Surrogate-model predictions

Formula & Case & Functional & Remark & Result \\
\hline
monoclinic HfO2 & Zr in place of one Hf atom beside a Na atom occupying a Hf site & surrogate HSE06 & shallow levels aren't counted & ε(+1/0) above the valence band maximum 0.63 eV \\
4H-SiC & Bi_Si-V_C complex & estimated HSE06 & shallow levels aren't counted & ε(+1/0) − E_V 1.72 eV \\
wurtzite AlN & C on N's site next to Sr on Al's site & ML-estimated HSE06 & - & energy lowering upon pairing, C_N(-1) + Sr_Al(-1) → C_N–Sr_Al(-2) -0.88 eV \\
monoclinic ZrO2 & substitutional Si on the Zr site next to substitutional Ba on the Zr site & ML-HSE06 & shallow levels aren't counted & ε(0/-2) − E_V 1.89 eV \\